Machine-learning estimates for materials that may not exist:

With ML-r2SCAN, we obtain for ordered Cs0.5Li1.5O (space group P-3m1) (at 300 K) a coherence contribution to lattice thermal conductivity in percent of 7.9.
Calculations on Sr at the Ag position in KAgTe (space group Pnma) with ML-DD-RSH-CAM (remark: further charges may be stable) yield a (0/+) donor level below the conduction band of 0.13 eV.
Calculations on SrSnVF6 (space group I41cd) (at 300 K) with ML-r²SCAN+U yield a median MFP of heat-carrying phonons of 4.9 nm.
Calculations on C22H26N4O4 (space group P-1) with ML-r²SCAN+rVV10 shifted to the HSE06 gap yield a photon energy hν at the 1 per micron onset of direct absorption of 3.61 eV.